Machine-learned estimates follow: all values approximate what the named method would give, and none is a calculation or measurement. Some random noise has been added.

Density functional theory with ML-estimated r2SCAN+rVV10 puts the interfacial work of separation (both surfaces relaxed, impurity retained by the one that binds it more strongly) for Al3Sc(111) on rock salt-type TaN(001) with B at a coverage of 2/3 ML between them (remark: this method has passed no lab check, and failed one on pairs that react) at 2.49 J/m2.
For the S interstitial and Au occupying one Si site side by side in SiGe, ordered as zinc blende (the real alloy is random), ML-estimated HSE06 gives the complex binding energy (sum of the two neutral formation energies minus that of the neutral pair) as 1.0 eV.
The ML-estimated HSE06 result for the defect-pair binding energy of a pair of adjacent defects in orthorhombic Si2N2O comprising a single N vacancy and Cu on the Si sublattice (remark: all defects neutral) is 4.2 eV.
Applied to the Se-on-Si substitution at the plane of contact between Cu and Si(110) (remark: an idealized interface), ML-estimated r2SCAN gives the segregation energy (energy change on moving the dopant from inside the semiconductor to its most stable interface site) as about -1.8 eV.
ML-estimated r2SCAN | Ca(111) bonded to Ti-ended Ti2AlC(0001) (211 MAX structure) with S at 4.1 atoms per nm² in between (remark: not checked against measurements) | interfacial work of separation | about 1.8 J/m2
The short answer is that the ML-estimated HSE06 defect-defect binding energy for one Co atom in an interstitial position with substitutional Cu on the Sr site as its nearest neighbour in tetragonal SrTiO3 (remark: all defects neutral) is 3.9 eV.
Evaluating the binding energy for the nearest-neighbour configuration of the Fe_i defect and Hf at a site normally held by Sn in litharge-type SnO (remark: all defects neutral) with ML-estimated HSE06 gives 0.0 eV.
Evaluating the segregation energy for the W_i defect at the boundary between Si(001) and a film of RhGe (MnP type) (remark: an idealized interface) with ML-estimated r2SCAN gives -2.0 eV.
In the case of TiN(110) (rock salt structure) coated with Co(0001), with 6.3 atoms/nm² of O at the boundary (remark: not checked against measurements), the relaxed film-substrate work of separation from ML-estimated r2SCAN is about 1.26 J/m2.
Q: What is the ML-estimated r2SCAN interface segregation energy for an interstitial Fe atom at the interface that Si(001) forms with BaGe6 (remark: an idealized interface)? A: about -2.1 eV.
The ML-estimated r2SCAN data give the minimum segregation energy (interface minus semiconductor interior, at the most favourable site) for a single Pt interstitial at the interface of SiGe(001) with an overlayer of GdSi (remark: an idealized interface) as -4.3 eV.
Modelling a layer of TiN(001) on a substrate of ilmenite-type ZnTiO3(10-14) with 0.58 ML of Cl sandwiched between them (remark: not checked against measurements) with ML-estimated r2SCAN, one finds that the relaxed separation work (lower of the values for leaving the impurity on the film or on the substrate) is 0.3 J/m2.
For the Sr (fcc)/Si(111) heterointerface hosting Ru at an interstitial site (remark: an idealized interface), the interfacial dopant segregation energy at the ML-estimated r2SCAN level of theory is -2.16 eV.
Question: For the vacancy-dopant cluster In2Be2V in silicon (remark: all defects neutral), what is the total vacancy-dopant binding energy in ML-estimated HSE06? Answer: 6.3 eV.
[ML-estimated r2SCAN] The segregation energy (best interface site versus semiconductor bulk, negative values favour pile-up) for an extra Ti atom between lattice sites at the interface of Si(001) with an overlayer of NbS (remark: an idealized interface) is about -1.9 eV.
Q: What is the ML-estimated r2SCAN interface segregation energy (lowest-energy interface site minus semiconductor bulk site) for one Cr atom in an interstitial position at the buried interface of Nb3Ge-covered Si(111) (remark: an idealized interface)? A: -2.43 eV.
For an interstitial Hf atom held at the dopant-decorated vacancy Zn3V in germanium, the ML-estimated HSE06 attachment energy (one extra neutral interstitial joining a neutral cluster, positive if bound) is 2.36 eV.
